Surrogate-model predictions

{"compound": "Fm-3m ScSb(100) on I4/m Zr5Te4(110)", "method": "surrogate r²SCAN+rVV10", "work of separation [J m⁻²]": 0.8}
{"compound": "TmTl(100) (Pm3̄m)/Ga₂O₃(011̄2) (R3̄c) interface", "method": "surrogate r²SCAN+rVV10", "remark": "this method failed a lab check: work of separation", "work of separation [J m⁻²]": 3.3}
{"compound": "Rh(001) on TiSi2(111) (C49 structure)", "method": "surrogate r²SCAN+rVV10", "remark": "this method has passed no lab check, and failed one on pairs that react", "work of separation [J m⁻²]": 4.9}
{"compound": "P-6m2 MoP(10-10) on R-3m LiRhO2(0001)", "method": "surrogate r²SCAN+rVV10", "remark": "this method failed a lab check: work of separation", "work of separation [J m⁻²]": 0.8}
{"compound": "Ba₃V₂O₈(0001) (R3̄m)/Se(101̄0) (P3₁21) interface", "method": "surrogate r²SCAN+rVV10", "work of separation [J m⁻²]": 0.4}
{"compound": "P63/mmc NiSb(10-10) on Cmcm ZrGe2(021)", "method": "surrogate r²SCAN+rVV10", "work of separation [J m⁻²]": 1.4}
{"compound": "Po(100) (Pm3̄m)/Hf(0001) (P6₃/mmc) interface", "method": "surrogate r²SCAN+rVV10", "work of separation [J m⁻²]": 2.7}
{"compound": "P63/mmc Cr2AlC(0001) on I4/mmm Mn2Au(110)", "method": "surrogate r²SCAN+rVV10", "work of separation [J m⁻²]": 4.4}
{"compound": "R32 Ni3Se2(10-11) on Fm-3m HfN(100)", "method": "surrogate r²SCAN+rVV10", "work of separation [J m⁻²]": 1.9}
{"compound": "Ba₂In₂O₅(100) (Ima2)/SrZrO₃(110) (Pm3̄m) interface", "method": "surrogate r²SCAN+rVV10", "work of separation [J m⁻²]": 2.1}
{"compound": "AuSn₄(001) (Ccce)/Ta₅B₆(010) (Cmmm) interface", "method": "surrogate r²SCAN+rVV10", "work of separation [J m⁻²]": 2}
{"compound": "SiO₂(101̄1) (P3₂21)/Ba₂ZnBi₂(010) (Ibam) interface", "method": "surrogate r²SCAN+rVV10", "work of separation [J m⁻²]": 1.4}
{"compound": "Be(0001)/BaWO₄(101) interface", "method": "surrogate r²SCAN+rVV10", "remark": "this method failed a lab check: a work of adhesion's change between two substrates", "work of separation [J m⁻²]": 0.4}
{"compound": "TaTe₄(100) (P4/mcc)/SrHg(110) (Pm3̄m) interface", "method": "surrogate r²SCAN+rVV10", "work of separation [J m⁻²]": 1.2}
{"compound": "CuAu(001) (P4/mmm)/HfH₂(101) (I4/mmm) interface", "method": "surrogate r²SCAN+rVV10", "work of separation [J m⁻²]": 2.9}
{"compound": "GaAs(110) (F4̄3m)/CuAlS₂(101) (I4̄2d) interface", "method": "surrogate r²SCAN+rVV10", "work of separation [J m⁻²]": 0.8}
{"compound": "I4/m Zr5Te4(110) on I4/mmm Sr2ZnN2(001)", "method": "surrogate r²SCAN+rVV10", "remark": "this method failed a lab check: work of separation", "work of separation [J m⁻²]": 1.2}
{"compound": "Pm-3m Ti3AlC(110) on F-43m LiZnN(110)", "method": "surrogate r²SCAN+rVV10", "remark": "this method failed a lab check: work of separation", "work of separation [J m⁻²]": 3.4}
{"compound": "Ba₄Sb₂O(101) (I4/mmm)/WS₂(0001) (P6₃/mmc) interface", "method": "surrogate r²SCAN+rVV10", "work of separation [J m⁻²]": 0.4}
{"compound": "ThTe(100) (Pm3̄m)/YMg(110) (Pm3̄m) interface", "method": "surrogate r²SCAN+rVV10", "work of separation [J m⁻²]": 2.1}
{"compound": "Li(110)/quartz-structured GeO₂(0001) interface", "method": "surrogate r²SCAN+rVV10", "remark": "this method failed a lab check: a work of adhesion's change between two substrates", "work of separation [J m⁻²]": 2.4}
{"compound": "Re(0001)/SrMoO₃(110) interface", "method": "surrogate r²SCAN+rVV10", "remark": "this method has passed no lab check, and failed one on pairs that react", "work of separation [J m⁻²]": 2.5}
{"compound": "I-42d CuAlTe2(110) on Pbcn CaB2O4(001)", "method": "surrogate r²SCAN+rVV10", "work of separation [J m⁻²]": 0.4}
{"compound": "P21/c Pt5Se4(001) on C2/m Y2Si2O7(110)", "method": "surrogate r²SCAN+rVV10", "remark": "this method failed a lab check: work of separation", "work of separation [J m⁻²]": 0.6}
{"compound": "Pm-3m Cu3Au(100) on Fm-3m Cs2SnCl6(100)", "method": "surrogate r²SCAN+rVV10", "remark": "this method failed a lab check: work of separation", "work of separation [J m⁻²]": 0.3}
{"compound": "La₂O₂S(011̄1) (P3̄m1)/CaSnO₃(010) (Pnma) interface", "method": "surrogate r²SCAN+rVV10", "work of separation [J m⁻²]": 1.4}
{"compound": "Ir(111) (Fm3̄m)/TaP(101) (I4₁md) interface", "method": "surrogate r²SCAN+rVV10", "work of separation [J m⁻²]": 4.6}
{"compound": "AgAlSe₂(110) (I4̄2d)/Y₂Si₂O₇(010) (C2/m) interface", "method": "surrogate r²SCAN+rVV10", "work of separation [J m⁻²]": 0.9}
{"compound": "PbTe(100) (Fm3̄m)/Li₂AgSb(110) (F4̄3m) interface", "method": "surrogate r²SCAN+rVV10", "work of separation [J m⁻²]": 0.7}
{"compound": "VIr₃(111) (Pm3̄m)/Hf₂Si(001) (I4/mcm) interface", "method": "surrogate r²SCAN+rVV10", "work of separation [J m⁻²]": 5.2}
{"compound": "Pm-3m Ti3AlN(111) on Fm-3m Ni(100)", "method": "surrogate r²SCAN+rVV10", "work of separation [J m⁻²]": 5.1}
{"compound": "Y(0001)/Ta₂Si(112) interface", "method": "surrogate r²SCAN+rVV10", "remark": "this method has passed no lab check, and failed one on pairs that react", "work of separation [J m⁻²]": 3.2}